Machine-learning estimates, not calculations

Q: What does ML-r²SCAN+rVV10 give for osmium(0001) on Ti-terminated Ti₂AlC(0001) (remark: this method has passed no lab check, and failed one on pairs that react)?
A: The work of interfacial separation per unit area is 5.77 J m-2.

Q: What does ML-r²SCAN+rVV10 give for bcc cesium(111) grown on trigonal Ti₆O(0001)?
A: The interface separation energy is 0.85 J m-2.

Q: What does ML-r²SCAN+rVV10 give for Hf(0001) on TiB(101) (FeB structure) (remark: this method has passed no lab check, and failed one on pairs that react)?
A: The work of interfacial separation per unit area is 4.84 J m-2.

Task: estimate the ML-r²SCAN+rVV10 result for tetragonal cobalt distannide (101) grown on tetragonal strontium molybdate (101) (remark: this method failed a lab check: work of separation).
Answer: interface separation energy 0.43 J m-2

Q: What does ML-r²SCAN+rVV10 give for Im-3m W(110) on P63/mmc Li3P(10-10) (remark: this method failed a lab check: work of separation)?
A: The interface separation energy is 1.75 J m-2.

Task: estimate the ML-r²SCAN+rVV10 result for Pnma TiB(001) on I-42d AgAlTe2(110) (remark: this method failed a lab check: work of separation).
Answer: interface separation energy 2.22 J m-2

Task: estimate the ML-r²SCAN+rVV10 result for cubic LaCd(100) grown on β-Mo₂N(101).
Answer: interface separation energy 3.33 J m-2

Q: What does ML-r²SCAN+rVV10 give for hexagonal chromium antimonide (0001) grown on tetragonal MnIr(110)?
A: The interface separation energy is 2.97 J m-2.

Task: estimate the ML-r²SCAN+rVV10 result for orthorhombic lanthanum yttrium oxide (001) grown on cubic MgRh₂O₄(110).
Answer: interface separation energy 2.86 J m-2

Task: estimate the ML-r²SCAN+rVV10 result for cubic lanthanum monotelluride (100) grown on orthorhombic platinum digermanide (110).
Answer: interface separation energy 1.47 J m-2

Task: estimate the ML-r²SCAN+rVV10 result for hexagonal magnesium(10-10) grown on fluorite calcium fluoride (110) (remark: this method failed a lab check: work of separation).
Answer: interface separation energy 0.62 J m-2

Task: estimate the ML-r²SCAN+rVV10 result for hexagonal LaZn₅(0001) grown on hexagonal magnesium diboride (0001).
Answer: interface separation energy 4.17 J m-2

Task: estimate the ML-r²SCAN+rVV10 result for R-3m LiPb(01-12) on I4/mcm W5Si3(110).
Answer: interface separation energy 2.05 J m-2

Q: What does ML-r²SCAN+rVV10 give for C2/c Cu6Sn5(001) on Fd-3m LaRh2(100)?
A: The interface separation energy is 2.98 J m-2.

Q: What does ML-r²SCAN+rVV10 give for titanium disilicide (001) (Fddd) grown on rhombohedral Pt₃Te₄(0001)?
A: The interface separation energy is 1.13 J m-2.

Q: What does ML-r²SCAN+rVV10 give for tetragonal tin(110) grown on palmierite-type Ba₃P₂O₈(0001) (remark: this method failed a lab check: work of separation)?
A: The interface separation energy is 0.29 J m-2.

Task: estimate the ML-r²SCAN+rVV10 result for tetragonal dinickel boride (101) grown on rhombohedral RbTmS₂(10-11) (remark: this method failed a lab check: work of separation).
Answer: interface separation energy 1.16 J m-2

Task: estimate the ML-r²SCAN+rVV10 result for rhombohedral trinickel diselenide (01-12) grown on tetragonal pentatungsten trisilicide (110).
Answer: interface separation energy 2.36 J m-2

Q: What does ML-r²SCAN+rVV10 give for tetragonal Ta₃B₂(110) grown on hcp thallium(10-11)?
A: The interface separation energy is 2.18 J m-2.

Task: estimate the ML-r²SCAN+rVV10 result for pyrite-type copper disulfide (110) grown on orthorhombic hafnium disilicide (021).
Answer: interface separation energy 2.14 J m-2

Q: What does ML-r²SCAN+rVV10 give for orthorhombic copper monotelluride (001) grown on orthorhombic dicalcium silicide (001) (remark: this method failed a lab check: work of separation)?
A: The interface separation energy is 0.85 J m-2.

Task: estimate the ML-r²SCAN+rVV10 result for cobalt aluminide (110) on lanthanum indate (010) (remark: this method failed a lab check: a work of adhesion's change between two substrates).
Answer: work of interfacial separation per unit area 2.37 J m-2

Task: estimate the ML-r²SCAN+rVV10 result for Fd-3m Si(110) on Pm-3m KTaO3(110).
Answer: interface separation energy 1.69 J m-2

Q: What does ML-r²SCAN+rVV10 give for cubic BaNbO₃(111) grown on hexagonal nickel antimonide (10-10)?
A: The interface separation energy is 1.94 J m-2.

Task: estimate the ML-r²SCAN+rVV10 result for rutile cobalt(II) fluoride (110) grown on trigonal BaMg₂As₂(0001).
Answer: interface separation energy 0.98 J m-2

Q: What does ML-r²SCAN+rVV10 give for WC-type zirconium monotelluride (10-11) grown on α-Pa(101)?
A: The interface separation energy is 2.79 J m-2.

Q: What does ML-r²SCAN+rVV10 give for I4/m Nb5Te4(100) on P6/mmm LaGa2(0001)?
A: The interface separation energy is 1.34 J m-2.

Q: What does ML-r²SCAN+rVV10 give for I-42d CdGeAs2(100) on Pna21 ZnCl2(100)?
A: The interface separation energy is 0.54 J m-2.

Q: What does ML-r²SCAN+rVV10 give for monoclinic Ni₃Sn₄(001) grown on orthorhombic antimony selenide (100) (remark: this method failed a lab check: work of separation)?
A: The interface separation energy is 0.73 J m-2.

Task: estimate the ML-r²SCAN+rVV10 result for cadmium(0001) on Ti-terminated titanium diboride (0001) (remark: this method has passed no lab check, and failed one on pairs that react).
Answer: work of interfacial separation per unit area 3.21 J m-2

Q: What does ML-r²SCAN+rVV10 give for cubic ScPd₃(111) grown on hexagonal molybdenum mononitride (11-20)?
A: The interface separation energy is 3.5 J m-2.

Task: estimate the ML-r²SCAN+rVV10 result for B2 VTc(111) grown on monoclinic tantalum ditelluride (20-1).
Answer: interface separation energy 1.84 J m-2